Estimates for ideal, clean interfaces

With ML-predicted r2SCAN+rVV10, we obtain for Pm-3m LiTl(100) on Cmcm Hf3AlN(010) an ideal work of separation of 2.7 J/m².
With ML-predicted r2SCAN+rVV10, we obtain for orthorhombic InBr(010) deposited on ferroelectric orthorhombic HfO$_2$(100) an ideal work of separation of 0.4 J/m².
With ML-predicted r2SCAN+rVV10, we obtain for bct In(110) deposited on tetragonal CuGaSe$_2$(101) (remark: this method failed a lab check: work of separation) an ideal work of separation of 0.8 J/m².
Calculations on monoclinic ZrTe$_3$(001) deposited on orthorhombic FeB(110) with ML-predicted r2SCAN+rVV10 yield an ideal work of separation of 1.2 J/m².
With ML-predicted r2SCAN+rVV10, we obtain for face-centered cubic Th(100) deposited on cubic Mo$_3$Si(111) an ideal work of separation of 3.6 J/m².
Calculations on Fm-3m Ni(100) on Fd-3m LiGa(100) with ML-predicted r2SCAN+rVV10 yield an ideal work of separation of 3.1 J/m².
Calculations on P21/c Pd7Se2(100) on P63/mmc Ti(0001) with ML-predicted r2SCAN+rVV10 yield an ideal work of separation of 4.4 J/m².
With ML-predicted r2SCAN+rVV10, we obtain for cubic LuMg(111) deposited on β-Ta$_2$N(0001) an ideal work of separation of 3.8 J/m².
With ML-predicted r2SCAN+rVV10, we obtain for tetragonal ZrAl$_3$(001) deposited on tetragonal Zr$_3$Te(100) an ideal work of separation of 2.6 J/m².
With ML-predicted r2SCAN+rVV10, we obtain for monoclinic Te$_2$O$_5$(001) deposited on trigonal SnS$_2$(0001) an ideal work of separation of 0.2 J/m².
With ML-predicted r2SCAN+rVV10, we obtain for orthorhombic SrCO$_3$(100) deposited on trigonal AlPO$_4$(0001) an ideal work of separation of 1.4 J/m².
Calculations on hexagonal Hf(10$\bar{1}$0) deposited on hexagonal Co(10$\bar{1}$0) with ML-predicted r2SCAN+rVV10 yield an ideal work of separation of 4.5 J/m².
With ML-predicted r2SCAN+rVV10, we obtain for rhombohedral Bi(0001) deposited on tetragonal Hf$_2$Ge(112) an ideal work of separation of 1.9 J/m².
With ML-predicted r2SCAN+rVV10, we obtain for ζ-Fe2N-type V$_2$C(111) deposited on fcc Cu(111) an ideal work of separation of 3.3 J/m².
With ML-predicted r2SCAN+rVV10, we obtain for cubic Mo$_3$Si(110) deposited on face-centered cubic Al(111) an ideal work of separation of 4.6 J/m².
Calculations on cubic ZrMo$_2$(110) deposited on tetragonal MoSi$_2$(101) with ML-predicted r2SCAN+rVV10 yield an ideal work of separation of 4.5 J/m².